Machine-learning estimates, not calculations

With ML-estimated r2SCAN+rVV10, we obtain for WSi$_2$(001) on YPt$_2$(111) a separation work of 3.88 J/m2.
Calculations on YPd$_3$(111) on CrGeTe$_3$(0001) with ML-estimated r2SCAN+rVV10 (remark: this method failed a lab check: work of separation) yield a separation work of 1.27 J/m2.
Calculations on Im-3m Na(110) on P4/mmm NbRu(101) with ML-estimated r2SCAN+rVV10 yield a separation work of 1.48 J/m2.
Calculations on InGaZnO$_4$(11$\bar{2}$0) on HfSiO$_4$(101) with ML-estimated r2SCAN+rVV10 yield a separation work of 1.59 J/m2.
With ML-estimated r2SCAN+rVV10, we obtain for Fm-3m Ca(110) on Pnnm RuSb2(101) (remark: this method failed a lab check: work of separation) a separation work of 2.11 J/m2.
Calculations on MoGe$_2$(100) on NbAs(001) with ML-estimated r2SCAN+rVV10 yield a separation work of 3.92 J/m2.
Calculations on R-3m Bi(0001) on Pm-3m FeCo(110) with ML-estimated r2SCAN+rVV10 yield a separation work of 1.41 J/m2.
With ML-estimated r2SCAN+rVV10, we obtain for Au(110) on Ag$_2$BaS$_2$(10$\bar{1}$1) (remark: this method failed a lab check: work of separation) a separation work of 1.25 J/m2.
Calculations on Pb(001) on an antifluorite-structured Na$_2$O(110) substrate with ML-estimated r2SCAN+rVV10 (remark: this method failed a lab check: a work of adhesion's change between two substrates) yield an ideal work of separation (W$_{sep}$) of 0.66 J/m2.
With ML-estimated r2SCAN+rVV10, we obtain for TaAs$_2$(10$\bar{1}$) on TmTl(111) a separation work of 2.27 J/m2.
With ML-estimated r2SCAN+rVV10, we obtain for ZrMo$_2$(110) on WO$_3$(001) (remark: this method failed a lab check: work of separation) a separation work of 2.52 J/m2.
Calculations on YB$_4$(001) on AlF$_3$(01$\bar{1}$2) with ML-estimated r2SCAN+rVV10 (remark: this method failed a lab check: work of separation) yield a separation work of 1.6 J/m2.
Calculations on Fdd2 PdF4(010) on P63mc BeO(0001)B with ML-estimated r2SCAN+rVV10 yield a separation work of 1.69 J/m2.
With ML-estimated r2SCAN+rVV10, we obtain for tetragonal YSi$_2$(101) on Li$_3$As(0001) (remark: this method failed a lab check: work of separation) a separation work of 1.08 J/m2.
Calculations on fcc Co(111) on GaP(110) with ML-estimated r2SCAN+rVV10 (remark: this method failed a lab check: work of separation) yield a separation work of 2.51 J/m2.
With ML-estimated r2SCAN+rVV10, we obtain for Cu(111) on an α-MoB-structured MoB(110) substrate (remark: this method has passed no lab check, and failed one on pairs that react) an ideal work of separation (W$_{sep}$) of 3.48 J/m2.
Calculations on Rh$_2$P(111) on NdHg(110) with ML-estimated r2SCAN+rVV10 yield a separation work of 2.62 J/m2.
With ML-estimated r2SCAN+rVV10, we obtain for I4/mmm VNi3(001) on Fm-3m RbBr(100) (remark: this method failed a lab check: work of separation) a separation work of 0.63 J/m2.
With ML-estimated r2SCAN+rVV10, we obtain for RbErO$_2$(0001) on Al$_5$C$_3$N(0001) a separation work of 0.32 J/m2.
With ML-estimated r2SCAN+rVV10, we obtain for TaIr$_3$(100) on SnTe(111) (remark: this method failed a lab check: work of separation) a separation work of 2.17 J/m2.
With ML-estimated r2SCAN+rVV10, we obtain for Nb$_2$GaC(10$\bar{1}$0) on Pd$_2$B(110) a separation work of 2.8 J/m2.
With ML-estimated r2SCAN+rVV10, we obtain for Ru(0001) on an anti-rutile-structured Ti$_2$N(111) substrate (remark: this method has passed no lab check, and failed one on pairs that react) an ideal work of separation (W$_{sep}$) of 4.02 J/m2.
Calculations on TiRe(100) on WS$_2$(0001) with ML-estimated r2SCAN+rVV10 (remark: this method failed a lab check: work of separation) yield a separation work of 1.57 J/m2.
With ML-estimated r2SCAN+rVV10, we obtain for I23 Bi12SiO20(100) on Pnma BaBr2(100) a separation work of 0.61 J/m2.